According to ML-r2SCAN+rVV10 with HSE06 band edges, F-43m ZnSe(111)A on R-3m YOF(0001) has a valence band offset of ZnSe with respect to YOF of 2.60 eV.

According to ML-r²SCAN, NbCaLiO$_4$(110) surface [P4$_3$22, tetragonal] has a ΔE_Cl* (r2SCAN) of 0.33 eV.

According to ML-r²SCAN, the amorphous SiO$_2$/HfO$_2$ interface modified by an oxide layer of 75 at.% Bi and 25 at.% Eu on a cation basis (remark: a learned potential made the glass; this method failed a lab check; the HfO2 is largely crystalline) has a ΔV$_{th}$ of -0.700 V.

According to ML-r2SCAN+rVV10 with HSE06 band edges, scheelite-structured PbWO$_4$(001) covered by Ta(110) has an n-type SBH of 1.30 eV.

At the ML-r²SCAN level, Co4Ni8Rh [C2/m] shows an elastic shear modulus of 99 GPa.

According to ML-r2SCAN+U and HSE06, Ca3Ag3SbPt15S28 [P-1] has a static ε$_r$ of 16.5.

According to ML-r2SCAN with HSE06 band edges, a cerium-for-silver substitution in Ag2Sc2Se3S [C2] (growth conditions most conducive to defect formation) (remark: further charges may be stable) has a formation energy ΔE$_f$ with the Fermi level at the center of the bandgap of 2.33 eV.

At the ML-r2SCAN+rVV10 level, Ta$_{24.8}$Li$_{5.2}$Mg$_{2.6}$O$_{67.3}$ glass (remark: a learned potential made the glass) shows a ρ of 7.09 g/cm^3.